Machine-learning estimates, not calculations

I4/mcm Zr2Ni(110) deposited on Pm-3m MgAu(111) by ML-r2SCAN+rVV10 => work of separation 2.92 J m⁻²
V(110) bonded to BaSO4(100) (baryte structure) by ML-r2SCAN+rVV10 (remark: this method failed a lab check: a work of adhesion's change between two substrates) => work of separation 0.97 J m⁻²
Fm-3m Pd(110) deposited on Cmcm YGe3(010) by ML-r2SCAN+rVV10 => work of separation 4.7 J m⁻²
Fm-3m Cu(110) deposited on Pm-3m BaNbO3(110) by ML-r2SCAN+rVV10 => work of separation 1.26 J m⁻²
Bi(0001) bonded to BN(110) (zinc blende structure) by ML-r2SCAN+rVV10 (remark: this method failed its lab check) => work of separation 0.45 J m⁻²
P6_3/mmc NbSe2(0001) deposited on Fm-3m Cs2SnCl6(111) by ML-r2SCAN+rVV10 (remark: this method failed a lab check: work of separation) => work of separation 0.27 J m⁻²
Pm-3n Nb3Te(110) deposited on P2_1/c Pd7Se2(001) by ML-r2SCAN+rVV10 => work of separation 4.78 J m⁻²
I4/mmm VNi3(001) deposited on P6_3mc ZnS(10-10) [4H polytype] by ML-r2SCAN+rVV10 (remark: this method failed a lab check: work of separation) => work of separation 2.01 J m⁻²
Pd(111) on NbN(110) (rock salt structure) by ML-r2SCAN+rVV10 (remark: this method has passed no lab check, and failed one on pairs that react) => work of separation 3.9 J m⁻²
Pt(111) bonded to BaO(110) (rock salt structure) by ML-r2SCAN+rVV10 (remark: this method failed a lab check: a work of adhesion's change between two substrates) => work of separation 1.47 J m⁻²
Pna2_1 CdP2(100) deposited on Fm-3m KBr(100) by ML-r2SCAN+rVV10 => work of separation 0.31 J m⁻²
Fd-3m LaRh2(111) deposited on Im-3m Nb(111) by ML-r2SCAN+rVV10 => work of separation 3.47 J m⁻²
P6_3/mmc Co(10-11) deposited on Pn-3m SiC2N4(100) by ML-r2SCAN+rVV10 (remark: this method failed a lab check: work of separation) => work of separation 1.05 J m⁻²
I4/mcm Zr2Ni(101) deposited on P2_1/m NbSe3(001) by ML-r2SCAN+rVV10 => work of separation 2.91 J m⁻²
I4_1/amd Sn(100) deposited on P4_2/nmc ZrO2(100) by ML-r2SCAN+rVV10 (remark: this method failed a lab check: work of separation) => work of separation 0.6 J m⁻²
R-3m Al4C3(0001) on P3121 BaZnO2(0001) by ML-r2SCAN+rVV10 => work of separation 1.23 J m⁻²
Cmcm ZrTe5(010) deposited on Pm-3m HoRh(111) by ML-r2SCAN+rVV10 => work of separation 1.9 J m⁻²
Pnma SrHfO3(010) deposited on Fd-3m ZnRh2O4(100) by ML-r2SCAN+rVV10 => work of separation 2.25 J m⁻²
P-3m1 ZrTe2(0001) on P-3m1 SnSe2(0001) by ML-r2SCAN+rVV10 (remark: this method failed a lab check: work of separation) => work of separation 0.32 J m⁻²
P6_3/mmc Ru(10-10) deposited on R-3m Sb2Te3(0001) by ML-r2SCAN+rVV10 (remark: this method failed a lab check: work of separation) => work of separation 2.06 J m⁻²
Pm-3m YbHg(100) deposited on Pm-3m KTaO3(100) by ML-r2SCAN+rVV10 (remark: this method failed a lab check: work of separation) => work of separation 0.95 J m⁻²
Im-3m Li(110) on Pnnm Pd2B(110) by ML-r2SCAN+rVV10 => work of separation 2.43 J m⁻²
Fm-3m ScAs(100) deposited on P-4m2 AlInP2(001) [zincblende (100)] by ML-r2SCAN+rVV10 (remark: this method failed a lab check: work of separation) => work of separation 1.37 J m⁻²
Im-3m Cr(100) on F-43m CdTe(100) by ML-r2SCAN+rVV10 (remark: this method failed a lab check: work of separation) => work of separation 1.36 J m⁻²